Estimated by a model fitted to DFT

compound; functional; work of separation [J/m²]
tetragonal Ta₅Si₃(101)/hexagonal Pt₂Ge(112̄1) junction; ML-r2SCAN+rVV10; 4.27